# Approximate values from a learned model

Within ML-r2SCAN+rVV10, the titanium aluminide (101)–lanthanum oxyorthosilicate (−101) interface (remark: this method failed a lab check) is found to have a work of interfacial separation per unit area of 1.32 J m-2. Within ML-r2SCAN, La<sub>6</sub>In<sub>5</sub>Al (Immm) is found to have an estimated bandgap of 0.00 eV. InGaP<sub>2</sub>(100) [zincblende (110)] with a potassium magnesium fluoride (110) overlayer was studied in ML-r2SCAN+rVV10 with HSE06 band edges, where its valence band lineup (KMgF<sub>3</sub> measured from InGaP<sub>2</sub>) equals -6.12 eV. Within ML-r2SCAN+rVV10 with HSE06 band edges, hafnium oxide (001) (Pbca) with a CaGeN<sub>2</sub>(100) overlayer, coincidence cell 2 is found to have a valence band lineup (CaGeN<sub>2</sub> measured from HfO<sub>2</sub>) of 2.14 eV. Within ML-r2SCAN, amorphous Lu<sub>2</sub>O<sub>3</sub>-HfO<sub>2</sub> (molar ratio 73.9:26.1) (remark: a learned potential made the glass) is found to have a static relative permittivity ε<sub>r</sub> of 15.9. monolayer ZrS3 on ZrTe2 was studied in ML-r2SCAN+rVV10 with HSE06 band edges (remark: this method failed a lab check), where its electron injection barrier equals 0.36 eV. Within ML-r2SCAN, ZrFeRh<sub>2</sub> (I-4m2) is found to have a modulus of elasticity in shear of 58 GPa. Tutton salt Rb<sub>2</sub>Mn(SO<sub>4</sub>)<sub>2</sub>·6H<sub>2</sub>O was studied in ML-r2SCAN+U, where its CBM effective mass equals 0.51 m_0. a film of Ir<sub>2</sub>Si(010) on rubidium oxide (110), coincidence cell 3 was studied in ML-r2SCAN+rVV10 (remark: this method failed a lab check), where its interface separation energy equals 1.52 J m-2. Na2SbAsTe4 (P2/m) was studied in ML-r2SCAN and r2SCAN+rVV10, where its ε(0) equals 86. disilicon dinitride oxide (110) with a barium hexafluorosilicate (10-10) overlayer was studied in ML-r2SCAN+rVV10 with HSE06 band edges, where its valence band lineup (BaSiF<sub>6</sub> measured from Si<sub>2</sub>N<sub>2</sub>O) equals -3.75 eV. the MnTa–hafnium oxide interface was studied in ML-r2SCAN (remark: a learned potential made the glass), where its unrelaxed W<sub>sep</sub> equals 3.28 J m-2. Within ML-r2SCAN+rVV10, Y(0001) on Ta2O5(111) (B-type pentoxide structure) (remark: this method failed a lab check) is found to have a work of interfacial separation per unit area of 2.80 J m-2. The (110) surface of MgAl3 (Pm-3m) was studied in ML-r2SCAN+rVV10, where its work function equals 4.04 eV. Within ML-r2SCAN, Ir<sub>3</sub>Al (I4/mmm) is found to have a modulus of elasticity in shear of 144 GPa. Within ML-r2SCAN, a (100)-oriented Mo<sub>2</sub>Al surface (P4<sub>2</sub>/mnm) is found to have a work function of 4.55 eV. Ta<sub>4</sub>W<sub>3</sub>Cr (P4/mmm) was studied in ML-r2SCAN, where its estimated bandgap equals 0.00 eV. Within ML-r2SCAN, a neutral hafnium-site vacancy in Rh<sub>2</sub>HfGa (P6<sub>3</sub>/mmc) (in the hafnium-rich limit) is found to have a defect formation enthalpy ΔH<sub>f</sub> of 4.21 eV. amorphous Hf0.8Si0.2O2 on monolayer MoTe2 was studied in ML-r2SCAN with hybrid band edges (remark: a learned potential made the glass; this method failed a lab check), where its conduction-edge offset (Hf<sub>0.8</sub>Si<sub>0.2</sub>O<sub>2</sub> relative to MoTe<sub>2</sub>) equals 1.77 eV. Within ML-r2SCAN, paired Mn-on-Ge and Ge-on-Mn antisites in V<sub>5</sub>GeMn<sub>2</sub> (I4/mcm) (charge: 0) is found to have an antisite pair formation energy (nearby sites) of 0.85 eV. Within ML-r2SCAN with HSE06 band edges, an aluminum-for-zinc substitution in ordoñezite (ZnSb<sub>2</sub>O<sub>6</sub>) (at the defect's most favorable μ limit) (remark: further charges may be stable) is found to have a formation energy with the Fermi level at midgap of -1.25 eV. Within ML-HSE06, BiInTeSe<sub>2</sub> (P2<sub>1</sub>/m) is found to have an estimated bandgap of 1.27 eV. Within ML-r2SCAN, Sr<sub>29</sub>La<sub>2</sub>O<sub>32</sub> (C2/m) is found to have an estimated bandgap of 3.73 eV. Within ML-r2SCAN+rVV10, amorphous Se<sub>44</sub>Ga<sub>30</sub>S<sub>19</sub>Si<sub>7</sub> (remark: a learned potential made the glass) is found to have a mass density ρ<sub>m</sub> of 4.04 g/cc. Tb<sub>3</sub>Sn<sub>9</sub>Bi<sub>5</sub>P<sub>10</sub> (I4/mmm) was studied in ML-PBEsol, where its modulus of elasticity in shear equals 33.3 GPa. Within ML-r2SCAN+rVV10, a film of gadolinium antimonide (100) on BaMg<sub>2</sub>N<sub>2</sub>(0001) (P-3m1) (remark: this method failed a lab check) is found to have an interface separation energy of 0.91 J m-2. AgSnO(AsO4) (C2/c) was studied in ML-r2SCAN, where its effective mass of a hole (m*<sub>h</sub>) equals 6.2 m_0. Within ML-r2SCAN, the (11-23) surface of GaZnP2 (P63/mmc) is found to have a work function of 5.06 eV. Within ML-HSE06, Cr on Sc's site in CaAgScS3 (Cmcm) (remark: further charges may be stable) is found to have a (0/-1) CTL above the VBM of 0.81 eV. Within ML-r2SCAN, NaAsS (Pnma) is found to have an ion-clamped dielectric constant (r²SCAN) of 5.38. A neutral oxygen-site vacancy in BaNd<sub>2</sub>CuO<sub>5</sub> (P4/mbm) (in the oxygen-rich limit) was studied in ML-r2SCAN, where its defect formation enthalpy ΔH<sub>f</sub> equals 3.81 eV. FrMoO2F3 (Imma) was studied in ML-r2SCAN, where its CBM effective mass equals 5.0 m_0.